Machine-learning estimates, not calculations

HfO2 (space group P21/c), diffusing As interstitials in charge state +5, monoclinic by ML-predicted r2SCAN -> migration barrier 2.83 eV
alpha-Al2O3 (space group R-3c), As on O's site next to Cu on Al's site by ML-HSE06 -> binding energy (positive if they attract) (between neutral defects) 3.15 eV
diamond-cubic Ge (space group Fd-3m), Li_i-Li_i complex by surrogate HSE06 -> binding energy evaluated at the conduction band's bottom 0 eV
4H-SiC (space group P63mc), one Co atom in an interstitial position adjacent to a single Ni interstitial by ML-predicted HSE06 -> complex binding energy with E_F at the conduction band's bottom 0.87 eV
monoclinic ZrO2, As on the O sublattice as a nearest neighbour of the B-on-Zr substitution by estimated HSE06 (remark: shallow levels aren't counted) -> transition level above valence band (+7/+6) 0.3 eV
GaAs, Cl_As bound to a nearest-neighbour As vacancy, q = +3, zinc-blende by estimated HSE06 -> long-range migration barrier 2.4 eV
diamond cubic Si (space group Fd-3m), Na interstitial as a nearest neighbour of N at an interstitial site by estimated HSE06 -> pair binding energy (N_i(+1) + Na_i(+1) → N_i–Na_i(+2)) 0.16 eV
HfZrO4 (space group Pc), nearest-neighbor pair of a La_Hf substitution and Cu replacing a Zr atom, an ordered alloy by surrogate HSE06 (remark: shallow levels aren't counted) -> position of the +1/0 level above the VBM 0.58 eV
rutile GeO2, B on Ge's site next to interstitial Cl by ML-predicted HSE06 -> binding energy in the neutral charge state 4.78 eV
litharge-type SnO, single Al atom replacing Sn with one Sc atom in place of a host Sn atom as its nearest neighbour by surrogate HSE06 (remark: shallow levels aren't counted) -> transition level above valence band (0/-1) 0.56 eV
bixbyite In2O3 (space group Ia-3), interstitial O and a vacancy on the In sublattice side by side by surrogate HSE06 -> complex binding energy, v_In(0) + O_i(0) → v_In–O_i(0) 1.52 eV
cubic diamond (C), nearest-neighbor pair of the C vacancy and Bi replacing a C atom by ML-HSE06 -> fixed-charge binding energy for Bi_C(+1) + v_C(0) → Bi_C–v_C(+1) 8.95 eV
CdTe, Cd-site Cu with an adjacent Cd vacancy in charge state -1, zinc-blende by estimated r2SCAN -> migration barrier 1.39 eV
CaF2 (space group Fm-3m), Si on Ca's site next to Ti on Ca's site by ML-HSE06 -> pair binding energy at total charge +3 0.02 eV
tetragonal SrTiO3, first-neighbour pair formed by Y on the Sr sublattice and Mn substituting for Sr by estimated HSE06 -> binding energy (positive if they attract) (Mn_Sr(+2) + Y_Sr(+1) → Mn_Sr–Y_Sr(+3)) -0.07 eV
wurtzite BeO, Si_Be substitutional defect in the first coordination shell of a single O vacancy by estimated HSE06 (remark: shallow levels aren't counted) -> location of ε(-1/-2) above the valence band edge 7.34 eV
zinc-blende InP (space group F-43m), O at a P site next to the P vacancy by ML-HSE06 (remark: shallow levels aren't counted) -> CBM-referenced depth of ε(+2/0) 0.61 eV
InGaZnO4 (space group P2/m), Mg_In substitutional defect adjacent to an extra O atom between lattice sites, an ordered alloy by estimated HSE06 -> neutral complex dissociation energy 1.3 eV
β-Ga2O3, first-neighbour pair formed by the O vacancy and I occupying one O site by ML-HSE06 -> fixed-charge binding energy for I_O(+3) + v_O(+2) → I_O–v_O(+5) -0.74 eV